Machine-learning estimates, not calculations

monoclinic ZrO2 (space group P21/c), Na on Zr's site next to Nb on Zr's site by ML-estimated DFT-HSE06 → pair binding energy for Na_Zr^{-3} + Nb_Zr^{0} ⇌ (Na_Zr–Nb_Zr)^{-3} (positive = bound) 0.16 eV